All results below come from a machine-learned surrogate that estimates what the named method would give; none is a calculation or measurement. Some random noise has been added.

The binding energy Eb for neutral pair from neutral constituents (positive = bound) for B on Ge's site next to Cu on Si's site in zinc-blende SiGe (F-43m, an ordered alloy), according to surrogate DFT-HSE06, is 0.08 eV.
Next is an interstitial Cr atom placed at the Nb$_{3}$Au$_{2}$ (relaxed from COD 1510447)-on-SiGe(110) interface (remark: an idealized interface), where surrogate DFT-r2SCAN puts the interface segregation energy (lowest-energy interface site minus semiconductor bulk site) at -3.5 eV.
If you need the relaxed separation work for Ag(111) bonded to SnO$_{2}$(100) (rutile structure) with B at a dose of 1.2e15 cm^-2 in between (remark: this method failed a lab check: a work of adhesion's change between two substrates), surrogate r2SCAN+rVV10 gives 1.46 J/m2.
This section concerns Cd(0001) deposited over 4.6 atoms/nm² of N on ReB$_{2}$(10-10) (rhenium diboride structure) (remark: not checked against measurements), whose relaxed adhesion energy (work per area to split the interface, minimized over which surface keeps the impurity) in surrogate DFT-r2SCAN is 1.31 J/m2.
For the total binding energy (neutral cluster relative to all its separate neutral parts, positive if bound) for the SbMgV complex in germanium, the surrogate DFT-HSE06 value is about 3.5 eV.
For a vacancy decorated with one N and three B on adjacent substitutional sites in diamond-cubic germanium, the cluster binding energy (isolated neutral vacancy and dopants minus the neutral cluster) at the surrogate DFT-HSE06 level of theory is about 2.18 eV.
System: TiAl(101) bonded to CaZrO$_{3}$(001) (orthorhombic perovskite structure) with O at 1/3 monolayer coverage in between (remark: not checked against measurements); functional: surrogate DFT-r2SCAN; relaxed separation work: 1.3 J/m2.
Here the binding energy (positive if they attract) (between neutral defects) for the Zr-Se pair ($\mathrm{Zr_{i}}$–$\mathrm{Se_{Si}}$) in Si is given by surrogate DFT-HSE06 as 0.9 eV.
Density functional theory with surrogate r2SCAN+rVV10 puts the work of separation (relaxed separated slabs minus the joined interface, per unit area, with the impurity on its preferred side) for Cu(111) deposited over 2.5e14 atoms/cm² of P on SnO$_{2}$(101) (rutile structure) (remark: this method failed a lab check: a work of adhesion's change between two substrates) at 1.34 J/m2.
Evaluating the work of separation (relaxed separated slabs minus the joined interface, per unit area, with the impurity on its preferred side) for the interface between Ag(111) and NiSi$_{2}$(111) (fluorite structure) containing 1.2e15 O atoms per square centimetre (remark: not checked against measurements) with surrogate DFT-r2SCAN gives 0.30 J/m2.
The neutral complex binding energy obtained with surrogate DFT-HSE06 for monolayer MoSe$_{2}$ with Sr on the Mo sublattice sitting right next to Cu at a site normally held by Mo is about 1.24 eV.
Surrogate DFT-r2SCAN interface segregation energy (lowest-energy interface site minus semiconductor bulk site) for Cr at an interstitial site at the interface of Pt$_{7}$Cu on Si(110) (remark: an idealized interface): -1.5 eV.
For reference, the surrogate DFT-HSE06 E_b (neutral pair from neutral constituents, energy released on pairing) for the (H(i)–Se(Si)) defect complex in Si-I is 1.4 eV.
The segregation energy obtained with surrogate DFT-r2SCAN for the Cl_i defect at the interface between ScPd$_{2}$Ga and Si(001) (remark: an idealized interface) is about -2.6 eV.
The relaxed film-substrate work of separation for TiB(210) (FeB structure) coated with Cr(110), with Cl at 8.9 atoms per nm² at the boundary (remark: not checked against measurements), according to surrogate DFT-r2SCAN, is 0.4 J/m2.
Evaluating the best-site segregation energy (interface minus semiconductor interior) for the Cl_i defect at the SiGe(001) face beneath a layer of Pb (remark: an idealized interface) with surrogate DFT-r2SCAN gives about -4.05 eV.
